- calcium ruthenium oxide Ca4Ru2O9 (space group P321): ML-r²SCAN and HSE06 maximum thickness-shear electromechanical coupling coefficient k² 0 %
- francium lithium indium chloride Fr2LiInCl6 (space group R-3m): ML-r²SCAN with spin–orbit coupling linear spin-splitting coefficient for holes 0.000 eV Å
- B2 In10 Ir5 La2 Pt3 (space group Imm2): ML-r²SCAN elastic constant C44 47 GPa
- intermetallic Mg3Au2 (space group P-3m1): ML-r²SCAN DOS(E_F) 0.31 per eV per atom